Calculated results with some random noise added

compound, symmetry, case, method, remark, result
rock-salt MgO, -, complex of Ga substituting for Mg and Ti on the Mg site, approximate HSE06, -, transition level above valence band (+1/-1) 6.05 eV
alpha-Al2O3, R-3c, C at a site normally held by Al as a nearest neighbour of C occupying one O site, approximate HSE06, the host may rearrange around C_Al–C_O(+4); a level of C_Al–C_O may be missing, +4/+3 level relative to the VBM 1.58 eV
monoclinic ZrO2, -, Ge on Zr's site next to interstitial F, approximate HSE06, Ge_Zr–F_i(+2) can rearrange into a lower defect; Ge_Zr–F_i can rearrange into a lower defect; the host may rearrange around Ge_Zr–F_i(+2), location of ε(+2/0) above the valence band edge 0.53 eV
wurtzite GaN, -, nearest-neighbor pair of F in place of one N atom and an Al atom occupying a Ga site, approximate HSE06, -, ε(+2/0) above the valence band maximum 2.27 eV
diamond cubic Si, -, As_Si-Cl_i complex, approximate HSE06, -, ε(+2/0) referenced to the valence band edge 0.18 eV
polar orthorhombic HfO2, -, N on O's site next to a vacancy of O, approximate HSE06, N_O–v_O(+5) may not be converged; a level of N_O–v_O may be missing, transition level for +5/+3 relative to the VBM 1.11 eV
4H-SiC, P63mc, O on the C site next to a vacant Si site, approximate HSE06, -, +1/0 ionization level above the VBM 1.17 eV
HfZrO4, Pc, "complex of a F_O substitution and Mg in place of one Hf atom, an ordered alloy", approximate HSE06, the host may rearrange around F_O–Mg_Hf(+1), +1/-1 level relative to the VBM 1.28 eV